Mg4Bi6O13 (Amm2) by ML-r²SCAN => largest shear d 27 pC/N
rhombohedral Si8Te9 (R-3m) by ML-r2SCAN+rVV10 => vibrational free energy (298 K) -33 meV/atom
tetragonal lithium thioantimonate (I-42m) by ML-r2SCAN+rVV10 => mean phonon frequency 249 cm-1
trigonal In2Ni3PtY2 (P3m1) by ML-r²SCAN => daylight through a 10 nm film 33 %
cubic AsCoF6 (Ia-3) by ML-r²SCAN => estimated least direct gap with spin-orbit coupling 2.1 eV
tetragonal GeHgLi2Te4 (I-4) by ML-HSE06 => estimated least direct gap with spin-orbit coupling 1.4 eV
P-3m1 MgAl2C2(10-11) on P-3m1 Tm2O2S(0001) by ML-r2SCAN+rVV10 with HSE06 band edges (remark: 4f levels left out) => conduction offset (film less substrate) 0.7 eV
NdAgTe2 (P-421m) by ML-r2SCAN+rVV10 shifted to the HSE06 gap => direct absorption at 589 nm 3 per μm